| crystal | space group | case | theory | remark | result |
|---|---|---|---|---|---|
| magnesium cadmium nickel oxide Mg$_{14}$CdNiO$_{16}$ | P4/mmm | neutral V$_{O}$, O-rich growth conditions | ML-r2SCAN meta-GGA | - | E$_{f}$ 5.1 eV |
| S in Cu at 400 K | - | - | ML-r2SCAN meta-GGA | - | Gibbs energy of GB segregation -1.0 eV |
| hexagonal manganese telluride (10-12) covered by hexagonal InGaO$_{3}$(10-10) | - | - | ML-r2SCAN+rVV10 | this method failed a lab check | work of separation per unit area 1.0 J/m^2 |
| SnBi$_{6}$Sb$_{4}$AuSe$_{3}$ | P6$_{3}$mc | - | ML-r2SCAN meta-GGA | - | bulk resistivity at room temperature 139 uOhm cm |
| GaAs$_{0.625}$Sb$_{0.375}$/In$_{0.4375}$Al$_{0.5}$Ga$_{0.0625}$As$_{0.375}$P$_{0.625}$ heterostructure, coherently strained to (001)-oriented InP | - | - | ML-HSE06 + SOC | this method failed a lab check | conduction band step from GaAs$_{0.625}$Sb$_{0.375}$ to In$_{0.4375}$Al$_{0.5}$Ga$_{0.0625}$As$_{0.375}$P$_{0.625}$ 0.3 eV |
| Ba3P6O6N8 | P-3 | C on N's site | ML-r2SCAN with HSE06 band edges | further charges may be stable | acceptor ionization energy (0/-1) 1.5 eV |
| amorphous (SiO$_{2}$)$_{0.83}$(Sc$_{2}$O$_{3}$)$_{0.105}$(Y$_{2}$O$_{3}$)$_{0.064}$ | - | - | ML-r2SCAN meta-GGA | a learned potential made the glass | formation energy per atom -3.1 eV atom⁻¹ |
| a-ZrO$_{2}$ with a PtSi$_{3}$ overlayer | - | - | ML-r2SCAN meta-GGA | a learned potential made the glass; this method failed a lab check | effective workfunction Φ$_{eff}$ 3.9 eV |